Surrogate-model predictions

With surrogate HSE, we obtain for Ru on C's site next to vanadium (V, which isn't a vacancy) on Si's site in 4H-SiC (P63mc) (remark: shallow levels aren't counted) a transition level above valence band (+3/+2) of 0.85 eV.